ML estimates for known or invented materials:

With ML-r2SCAN meta-GGA, we obtain for cubic TbNi4Au (F-43m, No. 216) (remark: 4f moments left out) a spin polarisation of current of -4 %.
With ML-r2SCAN meta-GGA, we obtain for Er<sub>2</sub>GaNi<sub>2</sub>Ag<sub>2</sub>Ge<sub>4</sub> (Cm) (remark: 4f moments left out) a spin polarisation of current of 12 %.
With ML-r2SCAN meta-GGA, we obtain for Y6TaNi5P4 (Amm2) a spin polarisation of current of 10 %.
Calculations on BaSrCuV (R3m) with ML-r2SCAN+rVV10 yield a spin polarisation of current of -9 %.
With ML-r2SCAN meta-GGA, we obtain for ZrTiCo<sub>11</sub> (Imm2) a spin polarisation of current of 54 %.
Calculations on CuPuTiO4 (Imma) with ML-r2SCAN meta-GGA yield a spin polarisation of current of 100 %.
With ML-r2SCAN meta-GGA, we obtain for Zr<sub>3</sub>MnCoSi<sub>7</sub> (Cmmm) a spin polarisation of current of 0 %.
With ML-r2SCAN meta-GGA, we obtain for Zn<sub>2</sub>Co<sub>3</sub>Rh (P6<sub>3</sub>/mmc) a spin polarisation of current of 55 %.
Calculations on Mn<sub>3</sub>Cu<sub>4</sub>Zn (I4/mmm) with ML-r2SCAN meta-GGA yield a spin polarisation of current of 44 %.
With ML-r2SCAN meta-GGA, we obtain for Sc<sub>16</sub>Zn<sub>3</sub>InGaNi<sub>6</sub> (R-3m) a spin polarisation of current of -3 %.
With ML-r2SCAN meta-GGA, we obtain for IrZrTiSe<sub>4</sub> (Cm) a spin polarisation of current of -4 %.
Calculations on Ce2PuN2O2 (C2/m) with ML-r2SCAN meta-GGA yield a spin polarisation of current of 98 %.
Calculations on NiPd<sub>3</sub>O<sub>4</sub> (Pm) with ML-r2SCAN+U yield a spin polarisation of current of 12 %.
Calculations on La2CuSn (P21/m) with ML-r2SCAN meta-GGA yield a spin polarisation of current of 27 %.
Calculations on Mn<sub>3</sub>FePd<sub>6</sub> (Cm) with ML-r2SCAN meta-GGA yield a spin polarisation of current of 34 %.
Calculations on cubic CuMnCo4O8 (F-43m, No. 216) with ML-r2SCAN+U yield a spin polarisation of current of 100 %.
With ML-r2SCAN meta-GGA, we obtain for MnNiGe (Ima2) a spin polarisation of current of 51 %.
Calculations on Hf<sub>2</sub>Ti<sub>3</sub>Mn<sub>3</sub>Co<sub>2</sub>Pt<sub>5</sub> (P6<sub>3</sub>/mmc) with ML-r2SCAN meta-GGA yield a spin polarisation of current of 10 %.
With ML-r2SCAN meta-GGA, we obtain for CaYRh<sub>6</sub>Ir<sub>4</sub> (Pmmm) a spin polarisation of current of 2 %.
Calculations on Mn<sub>4</sub>Ir<sub>2</sub>As<sub>3</sub> (Amm2) with ML-r2SCAN meta-GGA yield a spin polarisation of current of 15 %.
Calculations on EuMg2CrH8 (P-3m1) with ML-r2SCAN meta-GGA yield a spin polarisation of current of 92 %.
With ML-r2SCAN meta-GGA, we obtain for ordered Hf<sub>2.5</sub>Zr<sub>1.5</sub>Mg<sub>3</sub>Cr (I4/mmm) a spin polarisation of current of 3 %.
Calculations on HfTaV<sub>2</sub>Ge<sub>2</sub> (P4mm) with ML-r2SCAN meta-GGA yield a spin polarisation of current of -1 %.
With ML-r2SCAN meta-GGA, we obtain for CrFe<sub>5</sub>Pd<sub>6</sub> (Cmmm) a spin polarisation of current of 41 %.
With ML-r2SCAN+U, we obtain for ordered Eu<sub>3</sub>In<sub>0.25</sub>Ga<sub>0.75</sub>O<sub>5</sub> (C2/m) a spin polarisation of current of 100 %.
Calculations on In<sub>6</sub>MoO<sub>8</sub> (F222) with ML-r2SCAN+U yield a spin polarisation of current of -6 %.
Calculations on ZrTi2Ru (F-43m) with ML-r2SCAN meta-GGA yield a spin polarisation of current of 20 %.
With ML-r2SCAN meta-GGA, we obtain for Ni<sub>6</sub>Pt<sub>5</sub>Cu (Cmmm) a spin polarisation of current of 44 %.
With ML-r2SCAN meta-GGA, we obtain for CoPt<sub>6</sub>Zn (P4/mmm) a spin polarisation of current of 17 %.
With ML-r2SCAN meta-GGA, we obtain for RhNi<sub>2</sub>C (R-3m) a spin polarisation of current of 1 %.
Calculations on CuIn3Si2 (Cmm2) with ML-r2SCAN meta-GGA yield a spin polarisation of current of 13 %.
Calculations on Ta2Mn3Si (P63/mmc) with ML-r2SCAN meta-GGA yield a spin polarisation of current of -1 %.